Estimates for ideal, clean interfaces

| Crystal | Method | Remark | Ideal work of separation [J m-2] |
|---|---|---|---|
| P-6m2 WC(10-10) on P-6m2 MoP(0001) | ML-r2SCAN+rVV10 | - | 5.9 |
| Ag(001) bonded to WSi₂(110) | ML-r2SCAN+rVV10 | this method has passed no lab check, and failed one on pairs that react | 2.3 |
| cubic CoSi₂(111) on a rhombohedral Ca₂Pt₃O₈(0001) substrate | ML-r2SCAN+rVV10 | this method failed a lab check: work of separation | 0.9 |
| tetragonal Ta₂Si(211) on a B1 LiH(100) substrate | ML-r2SCAN+rVV10 | this method failed a lab check: work of separation | 1.3 |
| Pm-3m KMgF3(100) on Fm-3m YN(100) | ML-r2SCAN+rVV10 | - | 0.7 |
| Hf(0001) bonded to CaMoO₄(001) | ML-r2SCAN+rVV10 | this method failed a lab check: a work of adhesion's change between two substrates | 2.9 |
| rhombohedral HgIn(11-20) on a monoclinic Pt₃Si(11-1) substrate | ML-r2SCAN+rVV10 | - | 2.3 |
| Pm-3m ScPt(110) on Fddd InOF(011) | ML-r2SCAN+rVV10 | this method failed a lab check: work of separation | 2.1 |
| P63/mmc Ta3AlC2(0001) on I4/mmm Hf3Te2(001) | ML-r2SCAN+rVV10 | - | 1.7 |
| R-3m LiPb(11-20) on F-43m AlAs(110) | ML-r2SCAN+rVV10 | this method failed a lab check: work of separation | 0.7 |
| Pm-3m PrB6(111) on Cmcm Zr3AlN(001) | ML-r2SCAN+rVV10 | - | 2.5 |
| CsCl-type HoMg(100) on a rhombohedral LiPb(11-20) substrate | ML-r2SCAN+rVV10 | - | 1.7 |